Estimates, from a fitted model

Columns: ML-estimated zero-frequency dielectric constant; ML-estimated Debye temperature Θ_D [kelvins]; ML-estimated band gap [electronvolts]; ML-estimated formation enthalpy [eV/atom]
LiGeLaO4 (I-4) | 13.6 445 5.74 -2.82
TbBe2B5O11 | 7.2 688 7.21 -2.98
SrH2C6SO4 | 5.4 303 3.41 -0.83
Sm2Te2Se | 20.0 204 0.95 -1.79
Ag1.15MoNa0.85O4 | 8.5 252 3.34 -1.62
CuSm2Ge4O12 | 10.0 393 3.39 -2.38
CrOF | 9.4 559 3.24 -2.65
YbAsH5CO7 | 7.2 372 4.02 -1.64
Yb2Zr2O7 | 28.8 506 3.83 -3.76
PbPr12O20 | 24.5 351 3.68 -3.47
Ta2Nb2Ba5Se15 | 29.8 185 0.97 -1.48
NiNb2ZrO8 | 24.0 509 2.91 -2.83
EuBe2P2 | 14.4 441 0.97 -0.91
TaNb3Ca5O15 | 35.9 495 4.01 -3.25
La3YCa4O10 | 23.7 437 5.37 -3.55
Pb3CoNb2O9 | 62 327 2.26 -2.04
Ce0.016NbYBa2S4.524O1.508 | 28.0 279 1.79 -2.36
Ta2CuBaO7 | 38.8 375 2.46 -2.83
Zn0.14Cd0.86Se | 9.6 191 1.80 -0.74
Sr3BN3O12 | 6.7 349 4.56 -1.72
CF3 | 3.58 206 8.60 -1.71
Cr5Cs4P2O22 (C2221) | 6.4 218 2.03 -2.02
MgEr2S4 | 11.5 275 3.25 -2.15
MoMgYRbO6 | 11.9 381 3.32 -2.79
Gd1.92Nd0.04Ce0.04MgGe1.5Si0.5O7 | 13.1 444 4.99 -3.06
HfCa3Se5 | 17.1 242 1.90 -1.98
Ca2O6PrTa | 28.3 444 4.44 -3.45
CdK2I4 | 6.4 109 3.61 -1.29
Ti2La2GeO9 | 31.8 455 3.57 -3.27
Mo6Ir3PdSe19 | 14.3 201 0.78 -0.48
La2CaGeO6 | 21.1 458 4.84 -3.26
BiAgTi2O6 | 156 387 2.74 -2.30